{"formula": "NaInGe2SeS5", "sg": "P-1", "xc": "ML-r2SCAN+rVV10", "electron effective mass m* [m0]": 0.58}
{"formula": "Th2SiAs4H2S23", "sg": "P-3", "xc": "ML-r2SCAN+rVV10", "electron effective mass m* [m0]": 2.07}
{"formula": "C14H9Cl2NPd5", "sg": "P-1", "xc": "ML-r2SCAN+rVV10", "electron effective mass m* [m0]": 3.8}
{"formula": "Na3HTe", "sg": "Pm-3m", "xc": "ML-DFT-r2SCAN", "electron effective mass m* [m0]": 0.49}
{"formula": "MgHgGe2P4", "sg": "C2", "xc": "ML-r2SCAN+rVV10", "electron effective mass m* [m0]": 0.180}
{"formula": "aluminum titanium vanadium oxide (AlTiVO6)", "sg": "P42nm", "xc": "ML-DFT-r2SCAN", "electron effective mass m* [m0]": 2.52}
{"formula": "BaAg2Te2S6", "sg": "P-1", "xc": "ML-r2SCAN+rVV10", "electron effective mass m* [m0]": 1.00}
{"formula": "C20H24N6NiO4", "sg": "Cm", "xc": "ML-r2SCAN+rVV10", "electron effective mass m* [m0]": 9.3}
{"formula": "thallium zinc chromium fluoride (Tl2ZnCr2F14)", "sg": "C2/m", "xc": "ML-DFT-r2SCAN", "electron effective mass m* [m0]": 0.94}
{"formula": "potassium gold chloride (KAuCl3)", "sg": "Pm", "xc": "ML-r2SCAN+rVV10", "electron effective mass m* [m0]": 0.58}
{"formula": "Na4(O2)9", "sg": "P21/c", "xc": "ML-DFT-r2SCAN", "electron effective mass m* [m0]": 7.9}
{"formula": "calcium beryllium indium arsenide (CaBe6In4As12)", "sg": "C2/c", "xc": "ML-r2SCAN+rVV10", "electron effective mass m* [m0]": 0.42}